Formula & Space group & Method & Estimated band gap [eV] \\
\hline
BaSr$_{2}$CaTaBiO$_{8}$ & Pc & ML-HSE06 & 3.97 \\